Machine-learning estimates, not calculations

surrogate DFT-r2SCAN run on wurtzite BeO, vacancy-mediated tungsten diffusion on the beryllium sublattice, doubly negative finished: migration barrier = 2.5 eV
surrogate DFT-HSE06 run on GaN, tin-chlorine pair (Sn_{Ga}–Cl_{N}) finished: binding energy (positive if they attract) (Cl_N(+2) + Sn_Ga(+1) → Cl_N–Sn_Ga(+3)) = -1.42 eV